These calculated values have been blurred a little, so none is exact.

The approximate r2SCAN functional places the E$_f$^vac for vacancy-assisted diffusion of substitutional Ta on Cu sites in fcc copper at about 1.37 eV.
With the approximate r2SCAN+rVV10 with HSE06 band edges functional, the VBO (ZrNBr relative to PbO) for PbO on ZrNBr (remark: this method failed a lab check: barrier for holes) works out to about -1.80 eV.
This section concerns W$_{i}$ migration in rhombohedral yttrium oxyfluoride (2+ charge state) (remark: In r2SCAN the search met a form with two or more host atoms on other elements' sites, 3.1 eV under the path's top), whose upper limit on E$_{mig}$ for 3D diffusion in approximate r2SCAN is about 5.25 eV.
The table lists the approximate r2SCAN energy change on moving the impurity from bulk silicon to the interface for Se_Ge or Se_Si at the interface between Si and the Si$_{0.75}$Ge$_{0.25}$(001) substrate (incorporated dose: 0.83x10^14 at/cm2) (remark: the alloy is an ordered stand-in) as about 0.03 eV.
As for Al- or Ga-site Sc at the Al$_{0.25}$Ga$_{0.75}$As-on-GaAs(001) interface (incorporated dose: 1.56x10^14 at/cm2), the energy to transfer the dopant from the Al$_{0.25}$Ga$_{0.75}$As interior to the interface with approximate r2SCAN comes out at -0.02 eV.
According to approximate r2SCAN+rVV10, the unrelaxed work of separation W$_{sep}$ for monolayer MoSSe (S side down) on Ir(100) equals about 1.9 J m-2.
